Properties predicted by machine learning for real and hypothetical materials (not first-principles results)

When the SrSnO₃/LaAlₓSc₁₋ₓO₃ (x = 0.75) heterojunction, pseudomorphic on CaTiO₃(001) is calculated with an ML model of a dielectric-dependent hybrid + SOC (remark: this method failed a lab check), the barrier height for holes going from SrSnO₃ to LaAl₀.₇₅Sc₀.₂₅O₃ is -0.74 eV.